Estimates, from a fitted model

Columns: ML-estimated Young modulus [GPa]; ML-estimated Debye temperature θ_D [kelvin]; ML-estimated volume modulus [GPa]; ML-estimated ΔH_f [eV/atom]; ML-estimated thermal conductivity [W/mK]
HoGa7PdRh3 161 320 130 -0.66 16
Zr0.9Y0.1O1.971 211 550 180 -3.78 2.9
Pt3.4Rh2.6 280 340 270 0.00 77
Dy₂Er₂Lu₂Si₆O₂₁ 177 480 160 -3.55 3.8
OFe₂Mn 171 410 140 -0.80 14
NiSi₂.₉B₀.₁P₄ (I4̄2m) 144 550 110 -0.34 10
Hf₀.₉₈₆₉La₀.₀₁₃₁O₂ 267 470 190 -3.91 7.5
LaTaC3W 321 430 210 -0.48 11
O₄PrTa 178 400 160 -3.52 2.5
ScAs₁₂Fe₄ 203 430 120 -0.35 3.3